a-GeSiSbSe (atomic ratio Ge:Si:Sb:Se = 42:14:16:28) by ML-hybrid DFT (HSE06) (remark: a learned potential made the glass) → estimated band gap excluding tail states 1.5 eV
a-SiTe (atomic ratio Si:Te = 23:77) by ML-r2SCAN+D3 (remark: a learned potential made the glass) → estimated band gap excluding tail states 1.2 eV
amorphous La51Si43Mg6 oxide by ML-hybrid DFT (HSE06) (remark: a learned potential made the glass) → estimated electronic band gap taking tail states into account 5.6 eV
amorphous Si49La44Ta7 oxide by ML-hybrid DFT (HSE06) (remark: a learned potential made the glass) → estimated electronic band gap taking tail states into account 5.6 eV
amorphous Si60Mg32La8 oxide by ML-hybrid DFT (HSE06) (remark: a learned potential made the glass) → estimated electronic band gap taking tail states into account 5.6 eV
amorphous Mo53Si47 oxynitride with 12% N by ML-DFT (r2SCAN) (remark: a learned potential made the glass) → estimated electronic band gap taking tail states into account 2.4 eV
amorphous Ta62Si20Al18 oxide by ML-DFT (r2SCAN) (remark: a learned potential made the glass) → estimated electronic band gap taking tail states into account 3.7 eV
amorphous As63Al37 oxide by ML-DFT (r2SCAN) (remark: a learned potential made the glass) → estimated electronic band gap taking tail states into account 3.5 eV
a-La–Ca–Si–O–N (14.4 at.% La, 14.4 at.% Ca, 13.6 at.% Si, 46.7 at.% O and 11 at.% N) by ML-hybrid DFT (HSE06) (remark: a learned potential made the glass) → estimated electronic band gap taking tail states into account 3.9 eV
a-GaGeAsSeS (atomic ratio Ga:Ge:As:Se:S = 5:39:8:25:23) by ML-r2SCAN+D3 (remark: a learned potential made the glass) → estimated band gap excluding tail states 1.6 eV
a-Si–Mg–O–N (33.8 at.% Si, 2.2 at.% Mg, 52.5 at.% O and 11.5 at.% N) by ML-hybrid DFT (HSE06) (remark: a learned potential made the glass) → estimated electronic band gap taking tail states into account 4.9 eV
amorphous Ge42As26S32 by ML-r2SCAN+D3 (remark: a learned potential made the glass) → estimated band gap excluding tail states 1.4 eV